Values estimated by a neural network for known or invented materials (not simulated directly):

We ran ML-r2SCAN meta-GGA on Sr9Mg5Pb3Se3S14 in P3 and found that its electronic permittivity by r2SCAN is 5.40.

When Nb3Te2 in Cmcm is calculated with ML-r2SCAN meta-GGA, the phonon-limited resistivity at 300 K is 65 μΩ cm.

We ran ML-r2SCAN+rVV10 on melt-quenched amorphous Sn0.71Mg0.11Ga0.1In0.08O1.8 (remark: a learned potential made the glass) and found that its density is 6.26 g/cm³.

When the tetragonal CuInS2(101)/orthorhombic Al2TiO5(010) heterointerface is calculated with ML-r2SCAN+rVV10 with HSE06 band edges, the valence offset (film less substrate) is 3.19 eV.

When Sr3AlGaSb2 in P63/mmc is calculated with ML-r2SCAN meta-GGA, the phonon-limited resistivity at 300 K is 82 μΩ cm.

When TiIr deposited on AlP(001) is calculated with ML-r2SCAN meta-GGA, the interface energy is 0.76 J/m².

We ran ML-r2SCAN meta-GGA on ScZr3Rh2 in P4mm and found that its estimated band gap is 0.00 eV.

When amorphous Ga44Si12Te44 is calculated with ML-r2SCAN meta-GGA (remark: a learned potential made the glass), the static dielectric constant is 15.7.

We ran ML-r2SCAN+rVV10 on melt-quenched amorphous Ti0.54Hf0.26Lu0.2O1.9 (remark: a learned potential made the glass) and found that its formation energy is -3.53 eV/atom.

We ran ML-r2SCAN meta-GGA on the (010) surface of ScAlTiO5 in Amm2 and found that its surface energy is 1.16 J/m2.

When the chalcopyrite-type CuPN2(110)/trigonal CaI2(0001) heterointerface is calculated with ML-r2SCAN+rVV10 with HSE06 band edges, the valence offset (film less substrate) is 0.89 eV.

We ran ML-r2SCAN meta-GGA on melt-quenched amorphous In0.43Si0.42Al0.15O1.71 (remark: a learned potential made the glass) and found that its static dielectric constant is 9.1.